Machine-learning estimates, not calculations

ML-predicted HSE06 predicts that O on C's site next to interstitial K in 4H-SiC [P63mc] has an E_bind for neutral pair from neutral constituents (positive = bound) of 1.03 eV.
ML-predicted HSE06 gives a nearest-neighbor La_Hf–Te_O pair in ferroelectric orthorhombic HfO2 an E_bind for La_Hf[−] + Te_O[0] ⇌ (La_Hf-Te_O)[−] (positive = bound) of 0.42 eV.